1. MnHAsO3 (P-31m): ML-r²SCAN+U compression modulus 29.9 GPa
2. CaBi2Sb (P4/mmm): ML-r²SCAN+rVV10 compression modulus 51.4 GPa
3. Pd2PtP4S2 (P21/c): ML-DFT (r2SCAN) compression modulus 73 GPa
4. Ca6Si4Pt7Au7 (Pnnm): ML-DFT (r2SCAN) compression modulus 111 GPa
5. Cr6In21Pt8N3 (I4/mmm): ML-DFT (r2SCAN) compression modulus 107 GPa
6. InMn9Co8Al18 (C2/m): ML-DFT (r2SCAN) compression modulus 121 GPa
7. Hf3NiRh3Au2 (P-62m): ML-DFT (r2SCAN) compression modulus 193 GPa
8. Sc4Ag3In (R-3m): ML-DFT (r2SCAN) compression modulus 85 GPa